Surrogate-model predictions

Formula & Space group & Case & Theory & Remark & Result \\
\hline
HfZrO4 & Pc & Mn_Zr-Ti_Hf pair, an ordered alloy & ML-estimated HSE06 & shallow levels aren't counted & E(-3/-4) − E_VBM 4.79 eV \\
4H-SiC & P63mc & one N atom in place of a host C atom as a nearest neighbour of Be on the C sublattice & estimated HSE06 & shallow levels aren't counted & position of the +1/0 level above the VBM 0.5 eV \\
α-Al2O3 & - & Y on Al's site next to interstitial F & surrogate HSE06 & shallow levels aren't counted & 0/-1 charge-state transition energy above the VBM 1.88 eV \\
α-quartz SiO2 & - & Si_O substitutional defect with As substituting for Si as its nearest neighbour & ML-HSE06 & shallow levels aren't counted & (+2/+1) level measured from the valence band maximum 1.74 eV \\
diamond cubic Si & Fd-3m, #227 & interstitial vanadium atom paired with an interstitial sodium atom & ML-estimated HSE06 & shallow levels aren't counted & E(+1/0) - E$_{VBM}$ 0.92 eV \\
anatase TiO2 & I41/amd & vacancy on the oxygen site beside substitutional sodium on the titanium sublattice & ML-HSE06 & shallow levels aren't counted & +1/-1 ionization level above the VBM 1.29 eV \\
β-Ga2O3 & - & Mn_Ga-Ti_Ga complex & surrogate HSE06 & shallow levels aren't counted & location of ε(+3/+2) above the valence band edge 0.19 eV \\
alpha-quartz GeO2 & P3121 & S_O-Si_Ge complex & estimated HSE06 & shallow levels aren't counted & transition level above valence band (+3/+2) 0.1 eV \\
cubic Sc2O3 & Ia-3 & nearest-neighbor pair of Ti on the Sc site and Mg substituting for Sc & ML-predicted HSE06 & shallow levels aren't counted & thermodynamic -1/-2 level above the valence band 5.21 eV \\
m-HfO2 & - & single Lu atom replacing Hf in the first coordination shell of interstitial O & surrogate HSE06 & shallow levels aren't counted & position of the +1/0 level above the VBM 1.19 eV \\
2H-MoS2 & P63/mmc & P on S's site next to interstitial Mn & ML-predicted HSE06 & shallow levels aren't counted & location of ε(+1/0) above the valence band edge 1.19 eV \\
orthorhombic Si2N2O & - & B-on-Si substitution adjacent to a single Ga atom replacing Si & surrogate HSE06 & shallow levels aren't counted & transition level above valence band (+1/0) 0.25 eV \\
InGaZnO4 & P2/m & silicon substituting for zinc paired with strontium in place of one gallium atom, an ordered alloy & ML-HSE06 & shallow levels aren't counted & +2/+1 thermodynamic level (from VBM) 0.21 eV \\
monoclinic ZrO2 & - & extra, interstitial potassium atom beside phosphorus substituting for zirconium & surrogate HSE06 & shallow levels aren't counted & transition level for +2/0 relative to the VBM 3.9 eV \\
ZB GaAs & - & Ga on As's site next to La on Ga's site & ML-HSE06 & shallow levels aren't counted & transition level above valence band (-1/-2) 0.91 eV \\
hafnon (HfSiO4) & - & Ge on the Hf site paired with an In atom occupying a Si site & ML-predicted HSE06 & shallow levels aren't counted & position of the -1/-3 level above the VBM 5.29 eV \\
bulk 2H-WSe2 & - & Zn occupying one W site next to the Ti-on-W substitution & estimated HSE06 & shallow levels aren't counted & transition level above valence band (-2/-3) 1.32 eV \\
beta-Si3N4 & P63/m & C interstitial adjacent to a single Ge atom replacing Si & estimated HSE06 & shallow levels aren't counted & -1/-2 level relative to the VBM 3.87 eV \\
zinc-blende AlAs & - & C on As's site next to F on As's site & surrogate HSE06 & shallow levels aren't counted & +1/0 charge-state transition energy above the VBM 1.21 eV \\
tungstenite (WS2) & P63/mmc & Mn atom at an interstitial site beside Mn in place of one W atom & ML-predicted HSE06 & shallow levels aren't counted & transition level above valence band (+2/+1) 0.25 eV \\
wurtzite GaN & - & interstitial Cr in the first coordination shell of a vacancy left by a missing N atom & ML-estimated HSE06 & shallow levels aren't counted & ε(+3/+2) − E_V 0.85 eV \\
zinc-blende InP & - & In vacancy next to a C_i interstitial & ML-estimated HSE06 & shallow levels aren't counted & (0/-1) level measured from the valence band maximum 0.64 eV \\
c-BN & - & Si occupying one B site and I on the N sublattice on neighbouring sites & surrogate HSE06 & shallow levels aren't counted & position of the +1/0 level above the VBM 5.33 eV \\
wurtzite BeO & - & Ta on Be's site next to interstitial F & estimated HSE06 & shallow levels aren't counted & -2/-4 ionization level above the VBM 9.2 eV \\
rutile SnO2 & P42/mnm & O vacancy beside S at an O site & ML-HSE06 & shallow levels aren't counted & transition level above valence band (+8/+6) 0.12 eV \\
diamond & - & Cr at an interstitial site next to O at a site normally held by C & estimated HSE06 & shallow levels aren't counted & +2/+1 level relative to the VBM 0.52 eV \\
c-In2O3 & - & Mg on In's site next to P on O's site & ML-HSE06 & shallow levels aren't counted & transition level for +4/+2 relative to the VBM 1.8 eV \\
CaF2 & Fm-3m & first-neighbour pair formed by the Cd_Ca substitutional defect and Be occupying one Ca site & ML-predicted HSE06 & shallow levels aren't counted & thermodynamic charge transition level (0/-2) from the valence band 8.08 eV \\
zinc-blende ZnSe & F-43m & substitutional O on the Se sublattice paired with a Cl atom at an interstitial site & ML-estimated HSE06 & shallow levels aren't counted & (0/-1) level measured from the valence band maximum 0.84 eV \\
zinc-blende SiGe & F-43m & nearest-neighbor pair of interstitial Li and interstitial F, an ordered alloy & surrogate HSE06 & shallow levels aren't counted & +2/0 thermodynamic level (from VBM) 0.06 eV \\
sphalerite (ZnS) & - & nearest-neighbour configuration of N occupying one S site and Li on the Zn sublattice & ML-estimated HSE06 & shallow levels aren't counted & transition level for -1/-2 relative to the VBM 1.16 eV \\
fluorite CeO2 & - & Ti on the Ce sublattice directly beside Hf substituting for Ce & ML-predicted HSE06 & shallow levels aren't counted & thermodynamic charge transition level (+2/+1) from the valence band 0.71 eV \\